Values estimated by a neural network:

* Ni2 P1 Si1 (010) (space group Pbca): ML-r²SCAN energy of nitrogen adsorption with the regularized-restored SCAN (r²SCAN) functional 0.34 eV
* Mn5 N6 (131) (space group Cmmm): ML-r²SCAN energy of oxygen adsorption with the regularized-restored SCAN (r²SCAN) functional 0.69 eV
* Ba1 Ir1 O3 (100) (space group Pnma): ML-r²SCAN energy of hydrogen adsorption with the regularized-restored SCAN (r²SCAN) functional -1.07 eV
* B7 Nb1 Ni1 Ti3 (10$\bar{1}$2) (space group P31m): ML-RPBE N adsorption energy (RPBE) -1.61 eV
* SrSmAl4 (space group F-43m), (100) surface: ML-RPBE CO adsorption energy using the revised PBE functional of Hammer, Hansen and Nørskov -1.22 eV
* W4ReN3 (space group P3m1), (11-20) surface: an ML model of the study of adsorption in HSE06+D4 (starting from r2SCAN's structures) ΔE$_{ads}$(OH) at the HSE06-D4 level -1.74 eV
* Ba1 Ga1 Ge3 (100) (space group I4mm): ML-r²SCAN E$_{ads}$ of CO (r2SCAN) -0.56 eV
* Sr2VO4 (space group P-1), (11-2) surface: ML-RPBE H adsorption energy (RPBE) -0.28 eV
* Ga2Ge7 (space group R-3m), (01-12) surface: ML-r²SCAN energy of hydrogen adsorption with the regularized-restored SCAN (r²SCAN) functional -0.27 eV
* Ag3 In9 Ir3 Pt1 Re4 (001) (space group Cmcm): ML-RPBE CO adsorption energy using the revised PBE functional of Hammer, Hansen and Nørskov -0.95 eV
* N2 O7 Ti1 (210) (space group C2): ML-RPBE CO adsorption energy using the revised PBE functional of Hammer, Hansen and Nørskov -0.20 eV
* Cs2 Sr2 Te3 (01$\bar{1}$2) (space group R$\bar{3}$m): ML-r²SCAN energy of oxygen adsorption with the regularized-restored SCAN (r²SCAN) functional 0.82 eV
* LiCoGe (space group P4/nmm), (001) surface: ML-RPBE H adsorption energy (RPBE) 0.24 eV
* Ca4 Cu3 Pd1 (001) (space group Pmm2): an ML model of the study of adsorption in HSE06+D4 (starting from r2SCAN's structures) ΔE$_{ads}$(CO) at the HSE06-D4 level -1.04 eV
* RhCu (space group Pnma), (101) surface: ML-RPBE H adsorption energy (RPBE) -0.39 eV
* Au1 Ga2 Zr1 (10$\bar{1}$2) (space group P$\bar{3}$m1): ML-RPBE S adsorption energy (RPBE) -1.70 eV